Task: estimate the ML-DFT (r2SCAN) result for the neutral point defect V_O in Ba₇SrTi₈O₂₄ [I4mm, #107] (O-rich regime).
Answer: ΔEf 5.12 eV